A fitted model's guesses for real and hypothetical materials (not calculations):

formula	space group	case	functional	remark	result
Y5Al9Ga6	P2_1/m	-	ML-r2SCAN, from the Fermi surface	-	direction-averaged plasma frequency 2.98 eV
Ca3Cu2NiPd9Au3	Pc	-	ML-r2SCAN	-	formation energy from the elements -0.41 eV per atom
Al0.8125Ga0.1875As0.0625Sb0.9375/CdS0.25Se0.75 on InAs(001)	-	-	ML-HSE06+SOC	this method failed a lab check	VBO (Al0.8125Ga0.1875As0.0625Sb0.9375 relative to CdS0.25Se0.75) 1.26 eV
Ge–Sb–Se–S glass (28 at.% Ge, 17 at.% Sb, 11 at.% Se and 44 at.% S)	-	-	ML-r2SCAN+rVV10	a learned potential made the glass	gravimetric density 3.93 g cm⁻³
Cr (110)/NaTaO3 (120) interface	-	-	ML-r2SCAN+rVV10 with HSE06 band edges	-	Schottky barrier height for electrons 0.00 eV
amorphous La50Nb35Fe15 oxide	-	-	ML-r2SCAN+rVV10	a learned potential made the glass	formation energy -3.29 eV per atom
Si0.46Sr0.34Hf0.2Ox glass	-	-	ML-r2SCAN+rVV10	a learned potential made the glass	formation energy -3.30 eV per atom
SrLiCoO3	C222_1	-	ML-r2SCAN+U	-	average electron effective mass 14.4 m₀
HfPdZn4	P6/mmm	(20-21) surface	ML-r2SCAN	-	work function 4.28 eV
tin gallium indium oxide glass (Sn0.5Ga0.32In0.18O1.75)	-	-	ML-r2SCAN+rVV10	a learned potential made the glass	gravimetric density 6.32 g cm⁻³
ScInW2O8	P-3m1	-	ML-HSE06	-	estimated energy band gap 4.44 eV
Ga (111)/NiSb (0001) stack	-	-	ML-r2SCAN+rVV10	this method failed a lab check	interfacial work of separation 2.93 J m-2